Neural-network predictions for known or invented materials

Crystal, Symmetry, Case, Method, Remark, Result
Bi8As4S3(20-1), C2/m, -, ML-DFT-r2SCAN, -, surface energy 0.2 J/m²
AgAlGe2O6(11-1), P2_1/m, -, ML-DFT-r2SCAN, -, ionization energy 6.5 eV
I4/mmm SrO2(001) on Pm-3m ZrRu(110), -, -, ML-r²SCAN+rVV10, this method failed a lab check, work of separation 5.5 J/m²
Sc2TaSbTe7, P-3m1, -, ML-DFT-PBEsol, -, estimated band gap 0.0 eV
amorphous Sb59Sc41 oxynitride with 37% N, -, -, ML-DFT-r2SCAN, a learned potential made the glass, formation energy -1.7 eV/atom
Rb6ScSn2(01-15), R-3m, -, ML-DFT-r2SCAN, -, work function 2.0 eV
Pd13H8Br3ClO, P-1, -, ML-DFT-HSE06, -, estimated band gap 0.0 eV
Ag2ZrY(110), Fm-3m, -, ML-DFT-r2SCAN, -, adsorption energy of Cl by r2SCAN -2.9 eV
Na4ScRh3O8, R-3m, -, ML-r²SCANh, -, static dielectric constant 10
Mn5B3, I4/mcm, -, ML-DFT-r2SCAN, -, plasma frequency 2.8 eV
Bi3ScP4, Pm-3m, -, ML-DFT-r2SCAN, -, bulk modulus 77 GPa
S48Ge31As18In3 glass, -, -, ML-r²SCAN+rVV10, a learned potential made the glass, density 3.6 g/cm³
MgMoCoP3, C2/m, -, ML-DFT-r2SCAN, -, formation energy -0.5 eV per atom
hexagonal MoSe2(0001) covered by tetragonal HfO2(001), -, -, ML-r²SCAN+rVV10 with HSE06 band edges, -, valence offset (film less substrate) -3.5 eV
LaZn2, Imma, -, ML-DFT-r2SCAN, -, phonon-limited resistivity at 300 K 89 μΩ cm
Ga3FeReSiSn, P2/c, -, ML-DD-r²SCANH with spin-orbit coupling, -, estimated band gap 0.5 eV
double-layer CuCN2H3, -, -, ML-r²SCAN+rVV10, this method failed a lab check, work of separation 0.35 J/m²
Al2AsP, P-4m2, silicon-for-aluminum substitution (SiAl), ML-r²SCAN with HSE06 band edges, further charges may be stable, transition level above valence band (+1/0) 1.9 eV
CaTe, Fm-3m, (100) surface, ML-r²SCAN+rVV10, -, ionization energy 4.9 eV
Tb3RhSi3, Cmcm, -, ML-DFT-r2SCAN, -, plasma frequency 2.5 eV
a-Ge0.6Tb0.4O1.8 on a 4H-SiC substrate, -, -, ML-r²SCAN with hybrid band edges, a learned potential made the glass; this method failed a lab check; 4f levels left out, electron barrier 0.2 eV
Al, P63/mmc, dilute Ga solute, ML-DFT-r2SCAN, -, heat of solution from its element 0.4 eV
Ba3AgRh3Si2, P-62m, -, ML-DFT-r2SCAN, -, plasma frequency 2.8 eV
Mg5Cu3, I4/mcm, "neutral vacant magnesium site (VMg), Mg-rich", ML-DFT-r2SCAN, -, formation energy 1.0 eV